{"compound": "ZnGaPS", "space_group": "R3m", "method": "ML-DFT-r2SCAN", "m_e* in the ab plane [m₀]": 0.31}
{"compound": "Li6MoO6", "space_group": "R-3", "method": "ML-DFT-r2SCAN", "m_e* in the ab plane [m₀]": 3.1}
{"compound": "ordered Sn₀.₇₅Si₀.₂₅", "space_group": "I-42d, #122", "method": "ML-DFT-r2SCAN", "m_e* in the ab plane [m₀]": 0.054}
{"compound": "Cs₂AuI₅", "space_group": "I4mm, #107", "method": "ML-r2SCAN+rVV10", "m_e* in the ab plane [m₀]": 0.50}